According to ML-DFT (r2SCAN), amorphous SiO2/HfO2 with an oxide layer of 75% Pr and 25% Ti (remark: a learned potential made the glass; this method failed a lab check; the HfO2 is largely crystalline) has a threshold shift of -0.460 V.

According to ML-DFT (r2SCAN), an amorphous SiO2/HfO2 gate stack with 50% In–50% Ce oxide dipole layer (remark: a learned potential made the glass; this method failed a lab check; the HfO2 is largely crystalline) has a threshold shift of -0.342 V.

According to ML-DFT (r2SCAN), amorphous SiO2/HfO2 with an oxide layer of 75% In and 25% Cs (remark: a learned potential made the glass; this method failed a lab check; the HfO2 is largely crystalline) has a threshold shift of -0.736 V.

At the ML-DFT (r2SCAN) level, an amorphous SiO2/HfO2 gate stack with 75% Zr–25% Sm oxide dipole layer (remark: a learned potential made the glass; this method failed a lab check; the HfO2 is largely crystalline) shows a threshold shift of -0.192 V.